# Properties predicted by machine learning for real and hypothetical materials

Within ML-r2SCAN+rVV10, the (001) triclinic Cs15Al12In5Si4Te4 surface in P1 is found to have a surface energy of 0.20 J m-2.